Estimates for ideal, clean interfaces

1. orthorhombic Sr2Si(001) with a cubic KMgF3(100) overlayer: surrogate r2SCAN+rVV10 work of separation 0.71 J/m2
2. cubic CaF2(110) with a tetragonal Cr5B3(101) overlayer: surrogate r2SCAN+rVV10 (remark: this method failed a lab check: work of separation) work of separation 0.9 J/m2
3. monoclinic Sb2AsS2(20-1) with a cubic SiGe(110) overlayer: surrogate r2SCAN+rVV10 work of separation 0.82 J/m2
4. hexagonal InGaO3(11-20) with an orthorhombic YSi(001) overlayer: surrogate r2SCAN+rVV10 (remark: this method failed a lab check: work of separation) work of separation 2.37 J/m2
5. rhombohedral B13C2(01-12) with a cubic DyH2(110) overlayer: surrogate r2SCAN+rVV10 work of separation 3.29 J/m2
6. cubic CdTe(110) with a cubic Pt(111) overlayer: surrogate r2SCAN+rVV10 (remark: this method failed a lab check: work of separation) work of separation 1.58 J/m2
7. orthorhombic BaZnOS(110) with a tetragonal ZrGeO4(112) overlayer: surrogate r2SCAN+rVV10 work of separation 1.54 J/m2
8. F-43m AlP(110) on P42/mnm ZnF2(110): surrogate r2SCAN+rVV10 work of separation 1.63 J/m2
9. cubic Si(100) with a tetragonal ZnIn2Te4(100) overlayer: surrogate r2SCAN+rVV10 work of separation 1.13 J/m2
10. Pm-3n Mo3Ge(100) on Cmcm TiSi2(010): surrogate r2SCAN+rVV10 work of separation 4.63 J/m2
11. orthorhombic HfGe2(010) with a cubic Ti3AlN(110) overlayer: surrogate r2SCAN+rVV10 work of separation 3.81 J/m2
12. monoclinic MgV2O6(001) with a rhombohedral RhF3(01-12) overlayer: surrogate r2SCAN+rVV10 work of separation 0.83 J/m2
13. cubic BP(111)B with a cubic Pd3Sn(111) overlayer: surrogate r2SCAN+rVV10 (remark: this method failed a lab check: work of separation) work of separation 2.16 J/m2
14. Pnnm Pd2B(010) on I4/mmm Sr4As2O(001): surrogate r2SCAN+rVV10 (remark: this method failed a lab check: work of separation) work of separation 1.96 J/m2
15. orthorhombic Ir2Si(001) with a cubic MgAg(100) overlayer: surrogate r2SCAN+rVV10 work of separation 3.01 J/m2
16. orthorhombic Li2PdO2(011) with an orthorhombic SrCaSn(001) overlayer: surrogate r2SCAN+rVV10 work of separation 0.78 J/m2